Surrogate-model predictions

| formula | theory | remark | W_sep [J/m2] |
|---|---|---|---|
| I-4 Ni3P(110) on Pm-3n Mo3Ga(110) | ML-predicted r²SCAN+rVV10 | - | 4.37 |
| SrTiO3(100) (Pm-3m) on a PbTe(110) (Fm-3m) substrate | ML-predicted r²SCAN+rVV10 | - | 0.62 |
| NbAs(001) (I4_1md) on a LaSn3(100) (Pm-3m) substrate | ML-predicted r²SCAN+rVV10 | - | 3.5 |
| LaCd(110) (Pm-3m) on a HfMo2(110) (Fd-3m) substrate | ML-predicted r²SCAN+rVV10 | - | 3.04 |
| LaZn(111) (Pm-3m) on an Al4CO4(110) (Cmc2_1) substrate | ML-predicted r²SCAN+rVV10 | this method failed a lab check: work of separation | 1.87 |
| Nb5Ge3(101) (I4/mcm) on a TaO2(100) (P4_2/mnm) substrate | ML-predicted r²SCAN+rVV10 | - | 2.41 |
| interface between Al(111) and BaF2(110) (fluorite type) | ML-predicted r²SCAN+rVV10 | this method failed a lab check: a work of adhesion's change between two substrates | 0.44 |
| AlB2(0001) (P6/mmm) on a TlErS2(0001) (R-3m) substrate | ML-predicted r²SCAN+rVV10 | this method failed a lab check: work of separation | 0.36 |